These calculated values have been blurred a little, so none is exact.

The table lists the approximate DFT (r2SCAN) ideal work of separation with unrelaxed surfaces for crystalline AuMo on amorphous ZrO2 with 4.5 O/nm² between them (remark: a learned potential made the glass) as 2.49 J/m².
Approximate DFT (r2SCAN) upper bound for the barrier height of long-range 3-D migration for titanium-vacancy-assisted migration of titanium-site indium in hcp titanium: about 0.56 eV.
According to approximate DFT (r2SCAN), the ΔE for solute transfer (bulk GaAs → bulk In₀.₂₅Ga₀.₇₅As) for the In₀.₂₅Ga₀.₇₅As/GaAs(001) heterojunction with an interfacial F interstitial (at a coverage of 1.56 × 10¹⁴ atoms cm⁻²) equals -0.14 eV.
The approximate HSE06 + SOC Ec(In₀.₅₆₂₅Ga₀.₄₃₇₅As) - Ec(MgS₀.₀₆₂₅Se₀.₉₃₇₅) for MgS0.0625Se0.9375/In0.5625Ga0.4375As on In0.5625Ga0.4375As(110) (remark: this method failed a lab check: barrier for electrons) is about -1.26 eV.
Property: E(d = 3.73 Å) − E(nearest pair) for q = 0 (lowest found); system: a carbon–tungsten defect pair (C_O–W_Hf) in monoclinic hafnium(IV) oxide (P2₁/c) (remark: C_O–W_Hf can rearrange into a lower defect); approximate DFT (r2SCAN) value: about 3.7 eV.
System: a magnesium–nitrogen defect pair (Mg_Si–N_O) in α-quartz silicon(IV) oxide (remark: Mg_Si–N_O(-3) may not be converged; Mg_Si–N_O can rearrange into a lower defect); functional: approximate hybrid DFT (HSE06); triple acceptor level (2-/3-) below Ec: 2.33 eV.
Modelling Mg on Si's site next to Sn on Si's site in alpha-quartz SiO2 (P3221) (remark: the host may rearrange around Mg_Si–Sn_Si(0)) with approximate PBE0, one finds that the acceptor level (0/1-) above Ev is about 3.2 eV.
Method: approximate hybrid DFT (HSE06); property: segregation energy from bulk Si₀.₅Ge₀.₅; structure: the Si₀.₅Ge₀.₅/Si(001) heterostructure with an interfacial Ge or Si atom replaced by Zn (at a coverage of 1.69 × 10¹⁴ atoms cm⁻²) (remark: the alloy is an ordered stand-in); value: about 0.08 eV.
The predicted Ec(In₀.₀₆₂₅Al₀.₉₃₇₅As₀.₉₃₇₅P₀.₀₆₂₅) - Ec(Al₀.₇₅Ga₀.₂₅As₀.₅P₀.₅) for an Al₀.₇₅Ga₀.₂₅As₀.₅P₀.₅/In₀.₀₆₂₅Al₀.₉₃₇₅As₀.₉₃₇₅P₀.₀₆₂₅ heterostructure grown on GaAs₀.₈₇₅P₀.₁₂₅(001), using approximate HSE06 + SOC, is 0.10 eV.
